Machine-learning estimates, not calculations

[ML-estimated HSE06] zircon, ZrSiO4, Hf on Zr's site next to Na on Si's site: complex binding energy with E_F at mid-gap = 0.24 eV
[ML-HSE06] 4H-SiC, single Bi atom replacing Si in the first coordination shell of one Ga atom in place of a host Si atom (remark: shallow levels aren't counted): thermodynamic 0/-2 level above the valence band = 2.83 eV
[estimated HSE06] ferroelectric orthorhombic HfO2, Sc on Hf's site next to interstitial Ni (remark: shallow levels aren't counted): ε(0/-1) referenced to the valence band edge = 3.49 eV
[ML-HSE06] c-In2O3, C occupying one O site with substitutional Ca on the In site as its nearest neighbour (remark: shallow levels aren't counted): transition level for +3/+1 relative to the VBM = 2.58 eV
[surrogate HSE06] α-Al2O3, Cl_O-Li_Al complex: binding energy of the complex formed via Cl_O(+1) + Li_Al(-2) → Cl_O–Li_Al(-1) = 1.76 eV
[surrogate HSE06] InGaZnO4 (P2/m), Ta on Zn's site next to Ti on In's site, an ordered alloy: binding energy (positive if they attract) (between neutral defects) = -0.15 eV
[ML-estimated HSE06] β-Ga2O3, complex of Si substituting for Ga and B occupying one Ga site at nearest-neighbour separation (remark: shallow levels aren't counted): +2/+1 ionization level above the VBM = 0.38 eV
[estimated HSE06] monoclinic ZrO2, nearest-neighbor pair of Hf substituting for Zr and Cl in place of one O atom: binding energy of the neutral pair = 0.09 eV
[ML-estimated HSE06] HfZrO4 (Pc), first-neighbour pair formed by one Sb atom in place of a host Zr atom and the W_Hf substitutional defect, an ordered alloy (remark: shallow levels aren't counted): thermodynamic charge transition level (-2/-3) from the valence band = 5.06 eV
[estimated r2SCAN] GeO2, Fe substituting Ge and migrating via a Ge vacancy in charge state 0, rutile: migration energy = 2.99 eV
[ML-estimated HSE06] wurtzite GaN (P63mc), Zn_Ga substitutional defect directly beside the Cl-on-N substitution: binding energy (positive if they attract) (Cl_N(+2) + Zn_Ga(-1) → Cl_N–Zn_Ga(+1)) = 1.54 eV
[estimated r2SCAN] NiSi2, Sb substituting Si and migrating via a Si vacancy, fluorite-type: energy barrier for diffusion (excluding formation) = 1.76 eV
[estimated HSE06] wurtzite AlN, Cd in place of one Al atom paired with a Zn atom occupying an Al site: energy lowering upon pairing, Cd_Al(+1) + Zn_Al(0) → Cd_Al–Zn_Al(+1) = 0.19 eV
[ML-estimated r2SCAN] ZnS (F-43m), Te migration by the interstitial mechanism, zinc-blende, charge +2: diffusion barrier = 0.88 eV
[ML-HSE06] diamond cubic Si (Fd-3m), nearest-neighbor pair of Se on the Si site and a Sb_Si substitution: complex binding energy with E_F at mid-gap = 0.32 eV
[ML-estimated HSE06] α-quartz SiO2, complex of Cd in place of one Si atom and substitutional P on the Si sublattice (remark: shallow levels aren't counted): transition level below conduction band (0/-1) = 5.74 eV
[estimated HSE06] zinc-blende GaP, Mg at a Ga site next to a F atom at an interstitial site: binding energy (positive if they attract) (Fermi level at the conduction band's bottom) = -0.01 eV
[ML-HSE06] diamond (C), first-neighbour pair formed by Li at an interstitial site and one Sn atom in place of a host C atom (remark: shallow levels aren't counted): transition level above valence band (+1/0) = 3.89 eV
[surrogate HSE06] zinc-blende InP, complex of Si occupying one P site and Zn at a site normally held by In at nearest-neighbour separation: energy lowering upon pairing, Si_P(-1) + Zn_In(-1) → Si_P–Zn_In(-2) = -0.39 eV
[ML-estimated HSE06] SnO, interstitial Mo atom with charge +2, tetragonal: rate-limiting migration barrier = 1.07 eV
[ML-estimated HSE06] orthorhombic Si2N2O, nearest-neighbor pair of an extra, interstitial Be atom and Lu replacing a Si atom: binding energy, neutral complex from neutral partners = 3.59 eV
[surrogate HSE06] TiO2 (I41/amd), interstitial W atom, q = +2, anatase: rate-limiting migration barrier = 1.81 eV
[estimated r2SCAN] InGaAs2 (P-4m2), 0 state of mobile interstitial Mn, ordered zinc-blende: activation energy for migration = 0.34 eV
[ML-HSE06] zinc-blende GaAs, Al_Ga-Mn_i pair (remark: shallow levels aren't counted): ε(+2/+1) above the valence band maximum = 0.32 eV
[surrogate HSE06] hafnon, HfSiO4, complex of a single Nb atom replacing Si and a single O vacancy at nearest-neighbour separation (remark: shallow levels aren't counted): distance of the +1/0 level below the conduction band = 2.96 eV
[ML-estimated r2SCAN] LiTaO3, Fe interstitial in the +3 charge state, rhombohedral: migration barrier = 1.89 eV
[surrogate r2SCAN] TaC, substitutional Sr on the C sublattice diffusing with a C vacancy, rock-salt: migration barrier = 3.96 eV
[ML-predicted HSE06] 2H-WSe2, interstitial Be paired with an extra, interstitial Cu atom: binding energy (positive if they attract) (Be_i(+1) + Cu_i(+1) → Be_i–Cu_i(+2)) = -0.23 eV